Estimated by a model fitted to DFT

Crystal & Method & Remark & Work of interfacial separation [J/m2] \\
\hline
R-3c Ga2O3(10-11) on P-3m1 TiS2(0001) & ML-estimated r2SCAN+rVV10 & - & 0.43 \\
β-W(111)/rhombohedral TlBiS$_2$(0001) stack & ML-estimated r2SCAN+rVV10 & this method failed a lab check: work of separation & 1.25 \\
cubic K2PtCl6(100)/tetragonal HfO2(001) stack & ML-estimated r2SCAN+rVV10 & - & 0.28 \\
P4/mmm MnPd(101) on Fm-3m Li2Se(111) & ML-estimated r2SCAN+rVV10 & this method failed a lab check: work of separation & 0.98 \\